At the ML-DFT-PBEsol level, intermetallic Rh2MnSn [I4/mmm] shows an electron-phonon resistivity at 300 K of 14.5 micro-ohm cm.

At the ML-DFT-r2SCAN level, Zr5TiN2 [C2] shows an electron-phonon resistivity at 300 K of 87 micro-ohm cm.

According to ML-DFT-r2SCAN, intermetallic Nb4Ga3Pt [Pm] has an electron-phonon resistivity at 300 K of 55 micro-ohm cm.

According to ML-DFT-r2SCAN, Ca2LuSi6SbAu4 [R3m] has an electron-phonon resistivity at 300 K of 36.9 micro-ohm cm.

According to ML-DFT-r2SCAN, antiperovskite PtCu3N has an electron-phonon resistivity at 300 K of 21.8 micro-ohm cm.

According to ML-DFT-r2SCAN, intermetallic Ba5Al3Pt2Au10 [P21/m] has an electron-phonon resistivity at 300 K of 64 micro-ohm cm.

According to ML-DFT-PBEsol, CuAlSi (copper aluminum silicide) [P63/mmc] has an electron-phonon resistivity at 300 K of 8.2 micro-ohm cm.

At the ML-DFT-r2SCAN level, Sc5Ni12Ge6Sb2As3 [Amm2] shows an electron-phonon resistivity at 300 K of 47 micro-ohm cm.

According to ML-DFT-r2SCAN, intermetallic Al3VZn2Au9 [Pmmn] has an electron-phonon resistivity at 300 K of 30.7 micro-ohm cm.

According to ML-DFT-r2SCAN, Hg3In3S [P21/m] has an electron-phonon resistivity at 300 K of 52 micro-ohm cm.

At the ML-PBEsol with spin–orbit coupling level, Ba10Ca2NdAl10 [P-1] shows an electron-phonon resistivity at 300 K of 166 micro-ohm cm.

According to ML-DFT-r2SCAN, U3NbC4 (uranium niobium carbide) [P2/c] has an electron-phonon resistivity at 300 K of 86 micro-ohm cm.